None of the values below was calculated or measured; each is a machine-learned estimate of what the named method would yield. Some random noise has been added.

Applied to SiGe containing a single Fe interstitial and a single Br atom replacing Si as nearest neighbours (remark: all defects neutral), surrogate HSE06 gives the defect-defect binding energy as about 1.78 eV.
Question: For the defect in Si made by adding interstitial F to a vacancy whose nearest neighbours include one As (remark: all defects neutral), what is the incremental interstitial binding energy in surrogate HSE06? Answer: 2.6 eV.
We report the surrogate HSE06 pair binding energy (energy of the isolated neutral defects minus that of the neutral pair) for the nearest-neighbour pair of the Sc-on-Si substitution and Al occupying one Si site in SiGe, ordered as zinc blende (the real alloy is random) as 0.11 eV.
Entry for germanium containing one Mn atom in an interstitial position attached to the Te3V cluster: surrogate HSE06 trap binding energy (last interstitial only, all species neutral, positive if trapped) = 2.1 eV.
In surrogate HSE06, the attachment energy (one extra neutral interstitial joining a neutral cluster, positive if bound) associated with one Nb atom in an interstitial position bound to a dopant-vacancy complex of composition B4V in germanium is 4.9 eV.
Density functional theory with surrogate HSE06 puts the pair binding strength (energy by which the neutral pair lies below its separate neutral constituents) for the nearest-neighbour configuration of one In atom in place of a host Ge atom and Fe at a site normally held by Si in SiGe, ordered as zinc blende (the real alloy is random) at 0.0 eV.
Next is Zn on the Si sublattice next to one Ru atom in an interstitial position in SiGe, ordered as zinc blende (the real alloy is random), where surrogate HSE06 puts the complex binding energy (sum of the two neutral formation energies minus that of the neutral pair) at 1.6 eV.
The surrogate HSE06 value of the incremental binding energy (separate cluster and interstitial minus the combined complex, all neutral) for interstitial Cr attached to a single S3V defect in Si is about 1.15 eV.
For the defect in Ge made by adding the W interstitial to the vacancy-centred SiV cluster, the surrogate HSE06 sequential binding energy (energy with which the preformed neutral cluster holds one further neutral interstitial) is about 3.8 eV.
The surrogate HSE06 neutral-state binding energy for Sr substituting for Ge directly beside one Cu atom in place of a host Ge atom in Ge is 2.07 eV.
The table lists the surrogate HSE06 neutral-pair binding energy (positive when the pair is more stable than its separate neutral parts) for Br at a site normally held by Si with one Ag atom in place of a host Si atom as its nearest neighbour in SiGe, ordered as zinc blende (the real alloy is random) as 1.69 eV.
Note on SiGe containing the Sn_Ge substitutional defect and a vacant Ge site as nearest neighbours (remark: all defects neutral): pairwise binding energy with surrogate HSE06 is 1.1 eV.
The surrogate HSE06 neutral-state binding energy for Nb on a host lattice site directly beside Li at an interstitial site in Ge (Fd-3m) is 0.4 eV.
Modelling the first-neighbour pair formed by one Co atom in an interstitial position and Na substituting for Ge in SiGe, ordered as zinc blende (the real alloy is random) with surrogate HSE06, one finds that the pair binding energy (neutral charge states, negative if unbound) is about 2.9 eV.
[surrogate HSE06] The association energy (energy released on pairing, with all species neutral) for SiGe, ordered as zinc blende (the real alloy is random) containing B substituting for Ge and Ag substituting for Ge as nearest neighbours is about 0.3 eV.
[surrogate HSE06] The pair binding energy (neutral charge states, negative if unbound) for the 1NN complex of Ba substituting for Ge with Pt substituting for Ge in SiGe, ordered as zinc blende (the real alloy is random) is 1.0 eV.
Turning to interstitial S held at a dopant-vacancy complex of composition Se3V in Ge (Fd-3m), the surrogate HSE06 trap binding energy (last interstitial only, all species neutral, positive if trapped) amounts to 1.73 eV.
The surrogate HSE06 functional places the pair dissociation energy (energy needed to split the neutral pair into isolated neutral defects) for Se at a site normally held by Si in the first coordination shell of interstitial S in SiGe, ordered as zinc blende (the real alloy is random) at about 1.0 eV.
